Surrogate-model predictions for real and hypothetical materials.

We ran ML-r2SCAN+U on Sr$_2$Mn$_2$Bi$_4$MoO$_{17}$ (P-31m, trigonal) (T = 300 K) and found that its isotopically pure κ$_{ph}$ is 2.63 W/mK. When Sr$_2$YW$_2$O$_8$(PO$_4$) (I4$_1$/a, tetragonal) (T = 300 K) is calculated with ML-DFT-r2SCAN, the isotopically pure κ$_{ph}$ is 1.99 W/mK. When B$_2$ZnO$_4$ (P4/ncc, tetragonal) (T = 300 K) is calculated with ML-DFT-r2SCAN, the isotopically pure κ$_{ph}$ is 14.3 W/mK. We ran ML-DFT-r2SCAN on Be$_2$SiSnS$_5$ (Pbam, orthorhombic) (T = 300 K) and found that its isotopically pure κ$_{ph}$ is 2.60 W/mK. When Cd$_2$SiHg$_2$Te$_3$Se$_3$ (C2/c, monoclinic) (T = 300 K) is calculated with ML-r2SCAN+rVV10, the isotopically pure κ$_{ph}$ is 0.42 W/mK. We ran ML-DFT-r2SCAN on CsBi(SeO$_3$)I$_2$ (P2$_1$/m, monoclinic) (temperature: 300) and found that its average LTC at room temperature excluding isotope scattering, from r2SCAN Boltzmann transport calculations is 0.41 W/mK. We ran ML-DFT-r2SCAN on Ba2ZnSc(BO3)3 (P-1) (at 300 K) and found that its isotopically pure κ$_{ph}$ is 2.45 W/mK. We ran ML-r2SCAN+rVV10 on YBi3S6 (P21/m) (temperature: 300) and found that its average LTC at room temperature excluding isotope scattering, from r2SCAN Boltzmann transport calculations is 1.39 W/mK. When Co$_3$Br$_8$ (P2$_1$/c, monoclinic) (T = 300 K) is calculated with ML-r2SCAN+rVV10, the isotopically pure κ$_{ph}$ is 0.70 W/mK. When AgAuBi$_2$Te$_2$Se$_2$ (C2, monoclinic) is calculated with ML-r2SCAN+rVV10, the average LTC at room temperature excluding isotope scattering, from r2SCAN Boltzmann transport calculations is 0.47 W/mK. When Rb$_6$PbO$_5$ (I4mm, tetragonal) (T = 300 K) is calculated with ML-DFT-r2SCAN, the isotopically pure κ$_{ph}$ is 0.79 W/mK. When C13H12Cl2O5 (P21) (at 300 K) is calculated with ML-r2SCAN+rVV10, the isotopically pure κ$_{ph}$ is 1.14 W/mK.